Rough figures, taken from calculations and perturbed at random

rutile GeO<sub>2</sub> in P4<sub>2</sub>/mnm, #136, sulfur diffusing interstitially, 2+ charge state / approximate r2SCAN meta-GGA / ΔE<sub>m</sub> ([1 1 0] direction) 1.94 eV
Ni, vacancy-assisted diffusion of substitutional zinc on nickel sites / approximate r2SCAN meta-GGA / three-dimensional migration energy 1.2 eV
ordered zinc-blende InGaAs<sub>2</sub> in P-4m2, #115, bromine diffusing interstitially, 1- charge state / approximate r2SCAN meta-GGA / E<sub>mig</sub> within the (0 0 1) plane 1.18 eV
InP, vacancy-assisted diffusion of substitutional hafnium on indium sites, 2- charge state / approximate r2SCAN meta-GGA / three-dimensional migration energy 1.61 eV
bulk 2H-MoS<sub>2</sub> in P6<sub>3</sub>/mmc, #194, chromium diffusing interstitially, 1+ charge state, unpaired electrons: 5 / approximate r2SCAN meta-GGA / E<sub>mig</sub> within the (0 0 1) plane 0.54 eV
corundum Al<sub>2</sub>O<sub>3</sub> in R-3c, #167, manganese diffusing interstitially, 3+ charge state, unpaired electrons: 2 / approximate HSE06 hybrid DFT (remark: If the spin changes on the way, to 4 unpaired electrons, the barrier in r2SCAN could be as low as 2.45 eV; In HSE06 the form with 4 unpaired electrons is 0.11 eV lower, and its own barrier is 2.27 eV) / three-dimensional migration energy 4.05 eV
AlAs in F-43m, Cl migration by the interstitial mechanism, zinc-blende, charge -1 / approximate r2SCAN meta-GGA (remark: r2SCAN's barrier changed by -0.40 eV from the smaller supercell to the larger, so it may not be converged in the cell's size) / three-dimensional migration energy 1.27 eV
bixbyite Y<sub>2</sub>O<sub>3</sub> in Ia-3, #206, vacancy-assisted diffusion of substitutional hafnium on yttrium sites, 2- charge state / approximate HSE06 hybrid DFT / three-dimensional migration energy 3.57 eV